Task: estimate the ML-DD-RSH-CAM result for P on Si's site in SiSe2 (space group P21/c) (remark: further charges may be stable).
Answer: (+1/0) defect level above the top of the valence band 2.19 eV

Task: estimate the ML-hybrid DFT (HSE06) result for a Se interstitial in tetragonal Pt2BaSe3 (space group P41212) (remark: further charges may be stable).
Answer: (+1/0) defect level above the top of the valence band 0.18 eV

Q: What does ML-r2SCAN with HSE06 band edges give for a missing As atom in cubic RhAsSe (space group P213) (remark: further charges may be stable)?
A: The (+1/0) defect level above the top of the valence band is 0.69 eV.

Task: estimate the ML-r2SCAN with HSE06 band edges result for an As interstitial in cubic AlAs (space group F-43m) (remark: further charges may be stable).
Answer: (+1/0) defect level above the top of the valence band 0.90 eV

Q: What does ML-hybrid DFT (HSE06) give for a Co substitutional on Mg in wurtzite-derived Mg2PN3 (remark: further charges may be stable)?
A: The (+1/0) defect level above the top of the valence band is 0.63 eV.

Task: estimate the ML-hybrid DFT (HSE06) result for a Co substitutional on N in orthorhombic AlIn2N3 (space group Cmc21) (remark: further charges may be stable).
Answer: (+1/0) defect level above the top of the valence band 1.60 eV

Task: estimate the ML-hybrid DFT (HSE06) result for a Fe substitutional on Zr in tetragonal Zr2MgBa2O7 (space group P-421m) (remark: further charges may be stable).
Answer: (+1/0) defect level above the top of the valence band 0.92 eV

Q: What does ML-DD-RSH-CAM give for S on Co's site in CoZnS2 (space group Pna21) (remark: further charges may be stable)?
A: The (+1/0) defect level above the top of the valence band is 1.09 eV.

Q: What does ML-hybrid DFT (HSE06) give for a N-on-In antisite in cubic InLa3N4 (space group P-43m) (remark: further charges may be stable)?
A: The (+1/0) defect level above the top of the valence band is 1.27 eV.

Q: What does ML-r2SCAN with HSE06 band edges give for a Li interstitial in cubic GaLiGe (space group F-43m) (remark: further charges may be stable)?
A: The (+1/0) defect level above the top of the valence band is 0.40 eV.

Q: What does ML-hybrid DFT (HSE06) give for a Ni substitutional on Cu in tetragonal CdCu2SiTe4 (space group I-42m) (remark: further charges may be stable)?
A: The (+1/0) defect level above the top of the valence band is 0.27 eV.

Task: estimate the ML-r2SCAN with HSE06 band edges result for H in an interstitial position in tetragonal SrS3 (space group P-421m) (remark: further charges may be stable).
Answer: (+1/0) defect level above the top of the valence band 0.98 eV

Q: What does ML-r2SCAN with HSE06 band edges give for interstitial O in Si2ON2 (space group R-3m) (remark: further charges may be stable)?
A: The (+1/0) defect level above the top of the valence band is 0.59 eV.

Q: What does ML-r2SCAN with HSE06 band edges give for a La substitutional on Sr in orthorhombic Zn2SrO3 (space group Immm) (remark: further charges may be stable)?
A: The (+1/0) defect level above the top of the valence band is 3.00 eV.

Q: What does ML-hybrid DFT (HSE06) give for a Li substitutional on Mg in orthorhombic InMg2SbN4 (space group Pmn21) (remark: further charges may be stable)?
A: The (+1/0) defect level above the top of the valence band is 0.16 eV.

Q: What does ML-r2SCAN+rVV10 with HSE06 band edges give for interstitial K in K6Sn3As5 (space group Pmmn) (remark: further charges may be stable)?
A: The (+1/0) defect level above the top of the valence band is 1.22 eV.